Estimated by a model fitted to DFT

We ran ML-r2SCAN+rVV10 on the cubic TmAu(110)/orthorhombic Ag₂BaSnS₄(001) interface (remark: this method failed a lab check: work of separation) and found that its interfacial work of separation is 1.77 J m-2.